Estimates, from a fitted model

Working with F4Gd3O3Rb? Remember its ML-estimated atomic volume is 16.03 Å³ per atom.

Working with La6WO12? Remember its ML-estimated elastic constant C44 is 66 GPa.

Working with I4Pb? Remember its ML-estimated dielectric constant ε_∞ is 7.0.

Working with N2Sr3? Remember its ML-estimated modulus of compression is 57 GPa.

Working with EuBi4S7? Remember its ML-estimated band gap is 0.87 eV.

Working with Bi0.2B1.8O3? Remember its ML-estimated band gap is 4.45 eV.

Working with TaTe? Remember its ML-estimated modulus of compression is 30.8 GPa.

Working with O3PYb? Remember its ML-estimated static dielectric constant is 8.3.

Working with P63/mmc CsCdAs? Remember its ML-estimated a-axis lattice constant is 4.072 Å.

Working with O3P2S3Sn? Remember its ML-estimated band gap is 3.61 eV.

Working with Ge0.04Pb0.96Se0.97S0.03? Remember its ML-estimated band gap is 0.25 eV.

Working with Gd0.7Y1.3CdSe4? Remember its ML-estimated modulus of compression is 72 GPa.

Working with MgP2S6Tl2? Remember its ML-estimated band gap is 2.83 eV.

Working with Hf0.94Co0.06S2? Remember its ML-estimated band gap is 1.80 eV.

Working with Al2EuFe3? Remember its ML-estimated atomic volume is 15.47 Å³ per atom.

Working with K3Ta2S11I? Remember its ML-estimated band gap is 1.98 eV.